These calculated values have been blurred a little, so none is exact

Formula  Symmetry  System  Functional  Binding energy (positive if they attract) (Mn_Ga(-1) + O_N(+1) → Mn_Ga–O_N(0)) [eV]
wurtzite GaN  P63mc, hexagonal  O_N–Mn_Ga center  approximate HSE06 hybrid DFT  1.61